Machine-learning estimates, not calculations

* AlB2(10-12) (P6/mmm) covered by Pt2Si(101) (I4/mmm): ML-estimated r²SCAN+rVV10 work of separation 2.66 J/m^2
* NbPd3(001) (I4/mmm) covered by NdPt2(100) (Fd-3m): ML-estimated r²SCAN+rVV10 work of separation 4.07 J/m^2
* 4H SiC(0001)A covered by LaMg2(111) (Fd-3m): ML-estimated r²SCAN+rVV10 (remark: this method failed a lab check: work of separation) work of separation 4.41 J/m^2
* B-terminated MoB2(0001) covered by Ca(111): ML-estimated r²SCAN+rVV10 (remark: this method has passed no lab check, and failed one on pairs that react) work of separation 3.25 J/m^2
* YPt2(110) (Fd-3m) covered by Nb2AlC(0001) (P6_3/mmc): ML-estimated r²SCAN+rVV10 work of separation 4.5 J/m^2
* Cmcm NiB(010) on P63/mmc RhTe(10-10): ML-estimated r²SCAN+rVV10 work of separation 1.21 J/m^2
* SiO2(001) (I-42d) covered by InTe(100) (Fm-3m): ML-estimated r²SCAN+rVV10 (remark: this method failed a lab check: work of separation) work of separation 0.88 J/m^2
* P63/mcm Zr5Ge3(0001) on R-3m KNdS2(0001): ML-estimated r²SCAN+rVV10 (remark: this method failed a lab check: work of separation) work of separation 0.77 J/m^2
* Pd3Te2(110) (Cmcm) covered by Nb4O5(101) (P4_2/nmc): ML-estimated r²SCAN+rVV10 work of separation 2.01 J/m^2
* Cu(111) (Fm-3m) covered by Cr(100) (Im-3m): ML-estimated r²SCAN+rVV10 work of separation 2.85 J/m^2
* Fm-3m SrF2(111) on Fm-3m Be2C(111): ML-estimated r²SCAN+rVV10 work of separation 0.58 J/m^2
* Nb5Si3(110) (I4/mcm) covered by Nb3Se4(10-10) (P6_3/m): ML-estimated r²SCAN+rVV10 work of separation 1.9 J/m^2